Estimates for ideal, clean interfaces

Compound	Functional	Remark	Work of separation [J/m²]
α-Ti₃SiC₂(0001)/Cu3Au-type HfIr₃(111) stack	surrogate r²SCAN+rVV10	-	5.01
Y(0001)–orthorhombic perovskite-type YAlO₃(010) interface	surrogate r²SCAN+rVV10	this method failed a lab check: a work of adhesion's change between two substrates	3.16